* C$_{7}$H$_{19}$Cl$_{2}$N$_{3}$OPtS (space group Cc, #9): ML-r2SCAN+rVV10 hole eff. mass 18 mₑ
* Na$_{2}$(HPO$_{3}$F)$_{2}$·5H$_{2}$O (space group C2/c, #15): ML-HSE06 estimated band-gap energy 7.4 eV
* Ra$_{2}$Ca$_{8}$HfTa$_{4}$MoO$_{24}$ (space group P$\bar{1}$, #2): ML-r2SCAN electron effective mass m* 1.7 mₑ
* monolayer MoSSe (S side down) on Cu3Au(111): ML-r2SCAN+rVV10 with HSE06 band edges (remark: this method failed a lab check) E$_{c}$ − E$_{F}$ at the interface 0.4 eV
* Ta$_{4}$Mo$_{3}$C$_{8}$ (space group I4/mmm, #139): ML-r2SCAN estimated band-gap energy 0.0 eV
* non-crystalline SiO$_{2}$-Al$_{2}$O$_{3}$-Y$_{2}$O$_{3}$ (molar ratio 61.1:29.9:9): ML-r2SCAN (remark: a learned potential made the glass) per-atom formation energy -3.1 eV/atom
* SbAsO$_{4}$ (space group P2$_{1}$/m, #11), Sn substitutional on Sb: ML-r2SCAN+rVV10 with HSE06 band edges (remark: further charges may be stable) (0/+) donor level above the valence band 1.4 eV
* β-In0.25Ga1.75O3/β-AlIn0.5Ga0.5O3 on β-Al0.5Ga1.5O3(010): an ML model of a dielectric-dependent hybrid with spin–orbit coupling (remark: this method failed a lab check) valence band lineup (β-In$_{0.25}$Ga$_{1.75}$O$_{3}$ measured from β-AlIn$_{0.5}$Ga$_{0.5}$O$_{3}$) 0.0 eV
* Fe(110)–single-layer MoSSe (S side down) interface: ML-r2SCAN+rVV10 with HSE06 band edges (remark: this method failed a lab check) E$_{c}$ − E$_{F}$ at the interface 0.6 eV
* R$\bar{3}$m CdCN$_{2}$(01$\bar{1}$2)/F$\bar{4}$3m BN(100) stack: ML-r2SCAN+rVV10 (remark: this method failed a lab check) interfacial work of separation 1.9 J/m²
* Fm$\bar{3}$m CsF(100)/Im$\bar{3}$m W(110) stack: ML-r2SCAN+rVV10 (remark: this method failed a lab check) interfacial work of separation 0.7 J/m²
* TlSbF6 (space group R-3m): ML-r2SCAN0 formation energy per atom -2.5 eV/atom
* Mo(111)–single-layer antimonene interface: ML-r2SCAN+rVV10 with HSE06 band edges (remark: this method failed a lab check) E$_{c}$ − E$_{F}$ at the interface 1.0 eV
* V$_{5}$Fe$_{4}$Co (space group P$\bar{6}$2m, #189): ML-r2SCAN ħω_p 3.3 eV
* Sc$_{2}$Hf$_{13}$Re$_{4}$Rh$_{2}$B$_{18}$ (space group Cmmm, #65): ML-PBEsol bulk modulus B 230 GPa
* amorphous Si51Mg42Y7 oxide: ML-HSE06 (remark: a learned potential made the glass) estimated band gap E$_{g}$ including band-tail states 5.5 eV
* In$_{3}$AlP$_{4}$ (space group P$\bar{4}$3m, #215): ML-r2SCAN ion-clamped dielectric constant 9
* Ti$_{3}$Re$_{4}$Ge$_{4}$ (space group Immm, #71): ML-r2SCAN, quasi-harmonic to first order mean linear thermal expansion coefficient at 300 K from r2SCAN 8 ppm/°C
* Mg$_{3}$AgGa$_{12}$ (space group P4/mmm, #123): ML-r2SCAN estimated band-gap energy 0.0 eV
* Fe9IrPd2 (space group P-1), (11-2) surface: ML-r2SCAN work function Φ 4.8 eV
* Mg2(LuO3)F (space group Pnma): ML-r2SCAN static dielectric constant κ 14
* PdFeF$_{4}$ (space group C2, #5), at a temperature of 300 K: ML-r2SCAN+U monoisotopic lattice thermal conductivity 3.1 W/(m·K)
* amorphous Al44Cr23Hf20Sc13 oxide: ML-r2SCAN with HSE06's shift (remark: a learned potential made the glass; this method failed a lab check) estimated E$_{g}$ (Tauc) 3.9 eV
* (110)-oriented FeZr$_{4}$ surface (space group P4/mmm, #123): ML-r2SCAN E$_{surf}$ 1.7 J/m²